## C10H6Cl6HgN2 [C2/m]
ML-r2SCAN+rVV10 results
B0: 13.8 GPa